Surrogate-model predictions

At the ML-r2SCAN+rVV10 level, a film of Pa-3 PdAs2(110) on Cmcm CrB(021) shows an ideal work of separation of 3.1 J m-2. At the ML-r2SCAN+rVV10 level, P-421m BaSe3(100) on Fm-3m Mg2Sn(111) shows an ideal work of separation of 1.2 J m-2. According to ML-r2SCAN+rVV10, a film of P2_1/c Co2Al9(001) on Fm-3m KCl(100) (remark: this method failed a lab check: work of separation) has an ideal work of separation of 0.4 J m-2. At the ML-r2SCAN+rVV10 level, Al(111) on YAlO3(010) (orthorhombic perovskite structure) (remark: this method failed a lab check: a work of adhesion's change between two substrates) shows an ideal work of separation of 2 J m-2. According to ML-r2SCAN+rVV10, a film of P6_3/mmc Ti2AlN(0001) on Pnnm InS(010) (remark: this method failed a lab check: work of separation) has an ideal work of separation of 3.9 J m-2. According to ML-r2SCAN+rVV10, a film of Pm-3m YbPd(110) on C2/c GdNbO4(110) (remark: this method failed a lab check: work of separation) has an ideal work of separation of 1.7 J m-2. At the ML-r2SCAN+rVV10 level, a Ca(001) coating on diamond-type C(110) (remark: this method failed its lab check) shows an ideal work of separation of 2.8 J m-2. According to ML-r2SCAN+rVV10, a film of F-43m LiZnN(110) on F-43m GaSb(110) has an ideal work of separation of 1 J m-2. According to ML-r2SCAN+rVV10, a film of Fm-3m LaH2(111) on R-3m KYS2(0001) (remark: this method failed a lab check: work of separation) has an ideal work of separation of 0.2 J m-2. At the ML-r2SCAN+rVV10 level, a film of Pm-3m VTc(100) on Pna2_1 ZnCl2(100) (remark: this method failed a lab check: work of separation) shows an ideal work of separation of 1.9 J m-2. At the ML-r2SCAN+rVV10 level, a film of Pm-3m ZrIr3(111) on Fm-3m ZrO2(111) (remark: this method failed a lab check: work of separation) shows an ideal work of separation of 1.5 J m-2. At the ML-r2SCAN+rVV10 level, I41/amd Sn(110) on Pnma YF3(010) (remark: this method failed a lab check: work of separation) shows an ideal work of separation of 0.3 J m-2. According to ML-r2SCAN+rVV10, a film of P-3m1 MgCl2(0001) on C2/m HgCdO2(010) has an ideal work of separation of 0.3 J m-2. At the ML-r2SCAN+rVV10 level, a film of P6/mmm LaGa2(10-12) on Pm-3m NbO(100) shows an ideal work of separation of 2.6 J m-2. At the ML-r2SCAN+rVV10 level, a film of I4/mmm MoSi2(001) on P6_3mc Ru7B3(10-10) shows an ideal work of separation of 4.6 J m-2. At the ML-r2SCAN+rVV10 level, Pm-3m HoHg(110) on Pm-3m TiIr3(110) shows an ideal work of separation of 4.1 J m-2.